compound; symmetry; system; theory; remark; acceptor ionization energy (0/-1) [eV]
orthorhombic Sr4NaAuO6; Cmcm, orthorhombic; Au_Sr; ML-r²SCAN with HSE06 band edges; further charges may be stable; 1.37
trigonal Sc4In2O9; P-3c1, trigonal; Hf_Sc; ML-r²SCAN with HSE06 band edges; further charges may be stable; 5.05
hexagonal LiTaO2; P6_3/mmc, hexagonal; N_O; ML-DD-RSH-CAM; further charges may be stable; 0.25
orthorhombic BaSi2O2N2; Pbcn, orthorhombic; Na_Ba; ML-r²SCAN with HSE06 band edges; further charges may be stable; 0.92